Estimated by a model fitted to DFT

film of Bi(0001) on HfW₂(111) / ML-estimated r2SCAN+rVV10 / work of separation W_sep: 2.75 J m⁻²